Machine-learning estimates, not calculations

| formula | case | method | result |
|---|---|---|---|
| baddeleyite-type HfO2 | complex of Br in place of one O atom and a Na interstitial | ML-estimated HSE06 | binding energy (positive if they attract) (Fermi level at mid-gap) -0.02 eV |
| 3C-SiC | B_C-O_i complex | estimated HSE06 | defect-pair binding energy for B_C(+1) + O_i(+1) → B_C–O_i(+2) 2.53 eV |